# Surrogate-model predictions for known or invented materials

amorphous Ni83W8B9 | ML-DFT (r2SCAN) (remark: a learned potential made the glass; the modulus is about 15% above a fully relaxed glass's) | Young's modulus: 134 GPa
glassy B₄₂H₃₀Mn₂₈ (1.384 g/cc) | ML-r²SCAN+rVV10 (remark: a learned potential made the glass) | Young's modulus: 88 GPa